Approximate values: calculated results with some random noise added.

Q: What is the approximate HSE06 transition level above valence band (-1/-4) for V_Hf in monoclinic HfO2 (P21/c) (remark: the host may rearrange around v_Hf(-1); v_Hf(-4) may not be converged)? A: 2.0 eV.
In this work, the transition level above valence band (-1/-2) for a C_i-O_i pair in 4H-SiC at the approximate HSE06 level is 2.7 eV.
At the approximate PBE0 level, the transition level above valence band (0/-2) for a Si_Hf-O_i pair in hafnium oxide HfO2 (Pca21) is about 2.61 eV.
Next is an Al_Ge-Ga_Ge pair in diamond-cubic Ge (remark: Al_Ge–Ga_Ge(0) may not be converged; Al_Ge–Ga_Ge(-1) may not be converged), where approximate HSE06 puts the transition level above valence band (0/-1) at 0.49 eV.
The approximate HSE06 result for the transition level above valence band (+1/-3) of Nb on Ti's site next to a vacancy of Ti in rutile TiO2 (P42/mnm) (remark: sensitive to the host's soft mode; the host may rearrange around Nb_Ti–v_Ti(+1)) is about 0.93 eV.
The predicted transition level above valence band (+2/+1) for a Ca_Ga-V_O pair in monoclinic Ga2O3, using approximate HSE06, is about 0.65 eV.
The predicted transition level above valence band (+1/0) for a Ca_Al-H_i pair in w-AlN, using approximate r2SCAN, is -0.30 eV.
System: a S_Si-V_Si pair in diamond cubic Si; functional: approximate HSE06; transition level above valence band (+1/0): 0.42 eV.
For the transition level above valence band (+3/+1) of a N_O-W_Hf pair in ordered Hf0.5Zr0.5O2 (Pc, alloy in an ordered configuration) (remark: a level of N_O–W_Hf may be missing), approximate r2SCAN yields about 0.28 eV.
For a Si_Y-O_i pair in cubic Y2O3 (remark: the host may rearrange around Si_Y–O_i(+3)), the transition level above valence band (+3/+1) at the approximate HSE06 level of theory is 1.4 eV.
Turning to a P_Si-P_Si pair in hafnon (HfSiO4), the approximate PBE0 transition level above valence band (0/-2) amounts to about 6.4 eV.
Within the approximate HSE06 approximation, the transition level above valence band (+2/+1) for an As_Si-Te_Si pair in c-Si takes the value about 0.01 eV.
